Estimated by a model fitted to DFT

* Cmcm TaB(111) on Pnma Ni2Ge(100): ML-r2SCAN+rVV10 interfacial work of separation 3.9 J m-2